The following values are all machine-learning estimates of the named functional's results, rather than calculations or measurements. Some random noise has been added.

If you need the binding energy (separated minus paired, all defects neutral) for a substitutional Ta atom paired with Ni on the Si sublattice at nearest-neighbour distance in Si, ML-estimated HSE06 gives about 2.2 eV.
Question: For the Pb(001)/Ti2N(111) (anti-rutile structure) stack with N at an areal density of 2.1 nm^-2 between the layers (remark: not checked against measurements), what is the work of adhesion (energy per area to part the interface into relaxed surfaces, leaving the impurity where the energy is lower) in ML-estimated r2SCAN? Answer: about 0.4 J/m².
The predicted sequential binding energy (energy with which the preformed neutral cluster holds one further neutral interstitial) for a cluster of one Zn substituted next to a vacancy in Si (Fd-3m) with the Ta_i defect attached, using ML-estimated HSE06, is 2.6 eV.
Estimated interfacial segregation energy (energy at the preferred interface site, taking the semiconductor interior as zero) for one Cu atom in an interstitial position at the interface between TiC and Si(111) (remark: an idealized interface) (ML-estimated r2SCAN): about -1.7 eV.
For Bi occupying one Ge site located at the Ge(001)/NiSi2 (fluorite type) boundary (remark: an idealized interface), the segregation energy (energy change on moving the dopant from inside the semiconductor to its most stable interface site) expected from ML-estimated r2SCAN is -0.8 eV.
For the neutral-pair binding energy for interstitial Zr in the first coordination shell of the Al interstitial in SnO (P4/nmm), the ML-estimated HSE06 value is -0.4 eV.
Modelling Ru at an interstitial site in the first coordination shell of a single Cl atom replacing O in θ-Al2O3 with ML-estimated HSE06, one finds that the binding energy (neutral pair relative to its separate neutral parts, positive if bound) is about 0.0 eV.
